At the ML-r²SCAN shifted to the HSE06 gap level, Sr4SiP4 (space group P42/nmc) shows a nc(589 nm) of 3.22.
At the ML-r²SCAN shifted to the HSE06 gap level, LiHg2AlTe4 (space group I-4) shows a nc(589 nm) of 3.36.
At the ML-r²SCAN+rVV10 shifted to the HSE06 gap level, the lithium thallium lanthanum bromide Li2TlLaBr6 (space group R-3, rhombohedral) shows a nc(589 nm) of 1.87.
At the ML-r²SCAN shifted to the HSE06 gap level, MgAgPO4 (space group Cmcm, orthorhombic) shows a nc(589 nm) of 1.77.
According to ML-r²SCAN shifted to the HSE06 gap, Li5CaYSn2Te4S3 (space group R3m) has a nc(589 nm) of 3.23.
According to ML-r²SCAN+rVV10 shifted to the HSE06 gap, the cesium cobalt manganese selenide Cs2CoMnSe4 (space group Fddd, orthorhombic) has a nc(589 nm) of 2.37.
According to ML-r²SCAN shifted to the HSE06 gap, La3TeO9B (space group P63, hexagonal) has a nc(589 nm) of 1.92.
At the ML-r²SCAN+rVV10 shifted to the HSE06 gap level, C9H19B10N (space group P-1, triclinic) shows a nc(589 nm) of 1.82.